Estimates from a network trained on simulations.

ML-r2SCAN+rVV10 run on (10-1) K₃Ca₂I₂₄Br surface (space group C2/c) finished: VBM depth below vacuum = 6.16 eV
ML-r2SCAN+U run on RbMnCl₃ (space group P4/mbm) finished: predicted Eg = 4.68 eV
ML-DFT (r2SCAN) run on amorphous As71La16Ga8Sn5 oxide (remark: a learned potential made the glass) finished: static dielectric constant ε0 = 11.1
ML-r2SCAN+rVV10 run on Bi (space group R-3m), dilute Zn dopant finished: impurity solution energy relative to its pure element = 0.89 eV